Machine-learning estimates, not calculations

We ran ML-predicted HSE06 on substitutional Sn on the C site adjacent to substitutional Be on the Si site in 4H-carborundum (No. 186) and found that its binding energy (positive if they attract) (Be_Si(0) + Sn_C(+2) + h⁺ → Be_Si–Sn_C(+3)) is 3.54 eV.

When N on Si's site next to interstitial Mn in diamond cubic Si (Fd-3m) is calculated with ML-estimated HSE06, the binding energy (positive if they attract) (N_Si(-1) + Mn_i(+1) → N_Si–Mn_i(0)) is 2.25 eV.